Surrogate-model predictions

Pm3̄m AuZn (110)/Cmc2₁ Cs₂Se₃ (010)
functional: ML-r2SCAN+rVV10
remark: this method failed a lab check: work of separation
work of separation: 0.5 J/m²

Fm3̄m Co₂MnSi (111)/I4₁md TaAs (103)
functional: ML-r2SCAN+rVV10
work of separation: 3.4 J/m²

P6₃/mmc WB₂ (0001)/R3̄c Ni₃C (011̄2)
functional: ML-r2SCAN+rVV10
work of separation: 5.2 J/m²

Pm-3m PrHg(110) on Fd-3m NdMg2(110)
functional: ML-r2SCAN+rVV10
work of separation: 1.8 J/m²

P4/nmm CaHBr(001) on R-3m NaInS2(10-14)
functional: ML-r2SCAN+rVV10
work of separation: 0.4 J/m²

I41/amd WB(001) on Pm-3m NiAl(110)
functional: ML-r2SCAN+rVV10
work of separation: 3.8 J/m²

Sb (0001) on top of TiAl-terminated Ti₃AlC (001) (antiperovskite type)
functional: ML-r2SCAN+rVV10
remark: this method has passed no lab check, and failed one on pairs that react
work of separation: 1.3 J/m²

I-42m Ag2ZnSnS4(001) on P43212 SiO2(001)
functional: ML-r2SCAN+rVV10
work of separation: 1.1 J/m²

P42/mnm Bi2MgO6(100) on P21 HfZrO4(001) [ferroelectric hafnia (100)]
functional: ML-r2SCAN+rVV10
work of separation: 1.8 J/m²

R-3m Al4C3(0001) on F-43m GaSb(111)A
functional: ML-r2SCAN+rVV10
work of separation: 0.5 J/m²

P4/nmm InBi (001)/I4/m Nb₂₁S₈ (100)
functional: ML-r2SCAN+rVV10
work of separation: 1.7 J/m²

F4̄3m GaP (100)/I4̄ Cu₂ZnSnS₄ (001)
functional: ML-r2SCAN+rVV10
work of separation: 1.5 J/m²

P4/mmm MnPt(001) on Pm-3m TaIr3(111)
functional: ML-r2SCAN+rVV10
work of separation: 4.7 J/m²

I4/mcm TiSb₂ (110)/Fm3̄m Pd (110)
functional: ML-r2SCAN+rVV10
work of separation: 3.5 J/m²

Fm3̄m CoSi₂ (111)/Pnnm Pd₂B (010)
functional: ML-r2SCAN+rVV10
work of separation: 2.6 J/m²

Cmcm Pd₃Te₂ (110)/P6̄2m TaN (101̄0)
functional: ML-r2SCAN+rVV10
work of separation: 3 J/m²

Fm3̄m NdTe (100)/Pnma TiSi (210)
functional: ML-r2SCAN+rVV10
work of separation: 1.3 J/m²

Pmmn Cu₃Al (021)/P6₃mc GaN (101̄0)
functional: ML-r2SCAN+rVV10
remark: this method failed a lab check: work of separation
work of separation: 1.9 J/m²

I4/mcm Ta₂Si (112)/P6₃22 BaAl₂O₄ (101̄0)
functional: ML-r2SCAN+rVV10
remark: this method failed a lab check: work of separation
work of separation: 2.5 J/m²

Fm3̄m Ag (100)/C2/m TaSb₂ (201̄)
functional: ML-r2SCAN+rVV10
work of separation: 1.6 J/m²

P6̄m2 MoP (101̄0)/P6₃/mmc Tc (101̄1)
functional: ML-r2SCAN+rVV10
work of separation: 4.5 J/m²

P3̄m1 SrMg₂Sb₂ (0001)/Fd3̄m C (111)
functional: ML-r2SCAN+rVV10
work of separation: 2.1 J/m²

Pm-3n Mo3Ga(110) on R-3m Pt2Te3(0001)
functional: ML-r2SCAN+rVV10
work of separation: 2.4 J/m²

P6̄m2 MoC (101̄0)/F4̄3m AlP (110)
functional: ML-r2SCAN+rVV10
remark: this method failed a lab check: work of separation
work of separation: 2.2 J/m²

Pnnm CrB₄ (100)/Fm3̄m MgSe (100)
functional: ML-r2SCAN+rVV10
remark: this method failed a lab check: work of separation
work of separation: 2.4 J/m²

P6₃/mmc Ru (0001)/P6₃/m LaBr₃ (112̄0)
functional: ML-r2SCAN+rVV10
remark: this method failed a lab check: work of separation
work of separation: 0.6 J/m²

Pnnm RuSb₂ (010)/F4̄3m YNiSb (110)
functional: ML-r2SCAN+rVV10
work of separation: 1.5 J/m²

P-6m2 WN(10-10) on P4/nmm PrOI(001)
functional: ML-r2SCAN+rVV10
remark: this method failed a lab check: work of separation
work of separation: 0.3 J/m²

P4/mmm NbIr (110)/Pm3̄m RuAl (110)
functional: ML-r2SCAN+rVV10
work of separation: 5.4 J/m²

P63/mmc Pm(0001) on Fm-3m ScN(100)
functional: ML-r2SCAN+rVV10
remark: this method failed a lab check: work of separation
work of separation: 1.7 J/m²

P6₃/mcm Hf₅Si₃ (101̄1)/P6̄2m TaN (101̄1)
functional: ML-r2SCAN+rVV10
work of separation: 3.3 J/m²

Fm3̄m LiF (100)/R3̄m AgInO₂ (011̄2)
functional: ML-r2SCAN+rVV10
work of separation: 0.6 J/m²